Estimates from a network trained on simulations for possibly hypothetical materials (not simulated directly)

Calculations on Ca3OBr6 [Cm, #8] with ML-r2SCAN+rVV10, without spin-orbit coupling, averaged at 300 K, over all directions yield an average hole effective mass of 4.0 m₀.